Estimates for ideal, clean interfaces

Calculations on orthorhombic MgB7(010) on an orthorhombic LaScO3(100) substrate with estimated r2SCAN+rVV10 yield a work of separation of 2 J/m2.
With estimated r2SCAN+rVV10, we obtain for orthorhombic PtSi(101) on a cubic SrF2(111) substrate (remark: this method failed a lab check: work of separation) a work of separation of 0.6 J/m2.
Calculations on cubic HfIr3(111) on a hexagonal WS2(0001) substrate with estimated r2SCAN+rVV10 (remark: this method failed a lab check: work of separation) yield a work of separation of 1.6 J/m2.
With estimated r2SCAN+rVV10, we obtain for Pm-3m PaIr3(100) on R-3m Ca2AsI(10-14) (remark: this method failed a lab check: work of separation) a work of separation of 2.1 J/m2.
With estimated r2SCAN+rVV10, we obtain for cubic BeSe(110) on a monoclinic ScTaO4(110) substrate a work of separation of 1.4 J/m2.
With estimated r2SCAN+rVV10, we obtain for cubic KMnF3(100) on a SnSe(010) [Cmcm] substrate a work of separation of 0.7 J/m2.
Calculations on cubic YNi2(111) on an orthorhombic TaNi3(001) substrate with estimated r2SCAN+rVV10 yield a work of separation of 3.8 J/m2.
Calculations on orthorhombic Hf3AlN(001) on a hexagonal Zr(0001) substrate with estimated r2SCAN+rVV10 yield a work of separation of 3.9 J/m2.